KCaBeCl5 (C2/c) was studied in ML-r2SCAN+rVV10, where its Poisson's coefficient ν equals 0.309.
Pd<sub>5</sub>Ni<sub>2</sub>Zn<sub>4</sub> (P2/m, No. 10) was studied in ML-r²SCAN, where its elastic modulus equals 145 GPa.
Within ML-r2SCAN+rVV10 shifted to the HSE06 gap, Cs2SnThS4 (P2/m) is found to have a direct-transition absorption onset at α = 10 × 10⁴ cm⁻¹ of 3.17 eV.
IrCs<sub>2</sub>H<sub>7</sub> (P-1, No. 2) was studied in ML-r2SCAN+rVV10, where its estimated E<sub>gap</sub> with SO coupling equals 3.63 eV.
Within ML-r2SCAN+rVV10, Ga<sub>2</sub>RaTe<sub>2</sub>S<sub>2</sub> (R3c, No. 161) (calculated at 300 K) is found to have a median mean free path of heat-carrying phonons of 13.3 nm.
Within ML-r²SCAN, La2HfIr3Ge4 (P-4m2) is found to have a maximum Drude plasma frequency of 4.36 eV.
Mn<sub>5</sub>Co (C2/m, No. 12) was studied in ML-r²SCAN, where its saturation magnetisation μ_0M_s equals 0.036 T.
Within ML-r²SCAN, Pd<sub>3</sub>NiIn<sub>2</sub>Mg<sub>5</sub> (P6<sub>3</sub>/mmc, No. 194) is found to have a Debye velocity of 2.49 km s⁻¹.
Within ML-r²SCAN, SrI<sub>2</sub>·H<sub>2</sub>O (Pnma, No. 62) is found to have a stiffness coefficient c<sub>33</sub> of 30 GPa.
Au<sub>4</sub>MgCaO<sub>8</sub> (Cmcm, No. 63) was studied in ML-r²SCAN, where its estimated smallest direct gap equals 1.52 eV.
Ga<sub>2</sub>Au (Fm-3m, No. 225) was studied in ML-r²SCAN, where its root-mean-square Fermi velocity equals 12.4 ×10⁵ m/s.
Within ML-r2SCAN+U, Cd<sub>3</sub>CoSe<sub>4</sub>O<sub>12</sub> (I4<sub>1</sub>/a, No. 88) is found to have a transverse wave speed c<sub>T</sub> of 1.87 km s⁻¹.